# Surrogate-model predictions for real and hypothetical materials

ML-r2SCAN+rVV10 gives α-In2Se3 monolayer (tetrahedral In down) on a Td-WTe2 electrode a Wad (unrelaxed) of 0.2 J/m^2.
ML-r2SCAN+rVV10 predicts that phosphorene monolayer on a Cr (100) electrode has a Wad (unrelaxed) of 6.6 J/m^2.
ML-r2SCAN+rVV10 predicts that InSe monolayer on a Pt3Sn (111) electrode has a Wad (unrelaxed) of 0.6 J/m^2.
ML-r2SCAN+rVV10 predicts that WS2 monolayer on a PdBi2 electrode has a Wad (unrelaxed) of 0.3 J/m^2.
ML-r2SCAN+rVV10 predicts that MoSi2N4 monolayer on a WSi2 (110) electrode has a Wad (unrelaxed) of 0.4 J/m^2.
ML-r2SCAN+rVV10 gives MoSe2 monolayer on a NbC (100) electrode a Wad (unrelaxed) of 0.7 J/m^2.
ML-r2SCAN+rVV10 gives monolayer GaSe on Y(10-10) a Wad (unrelaxed) of 5.5 J/m^2.
ML-r2SCAN+rVV10 gives monolayer Bi2Te3 on Cr(110) a Wad (unrelaxed) of 3.4 J/m^2.
ML-r2SCAN+rVV10 predicts that monolayer PtSe2 on Al(111) has a Wad (unrelaxed) of 0.7 J/m^2.
ML-r2SCAN+rVV10 predicts that MoTe2 monolayer on a Hf (0001) electrode has a Wad (unrelaxed) of 1.6 J/m^2.
ML-r2SCAN+rVV10 predicts that WSSe monolayer (S side down) on a Cu (110) electrode has a Wad (unrelaxed) of 1.0 J/m^2.
ML-r2SCAN+rVV10 gives antimonene monolayer on an AuAl2 (111) electrode a Wad (unrelaxed) of 0.9 J/m^2.